Q: What does ML-r2SCAN+rVV10 give for BaSrZnAl in R3m?
A: The incompressibility is 18.5 GPa.

Task: estimate the ML-r2SCAN+rVV10 result for Fm-3m Cu(100) on P42/mnm SnO2(101) (remark: this method failed a lab check).
Answer: interface separation energy 1.91 J/m²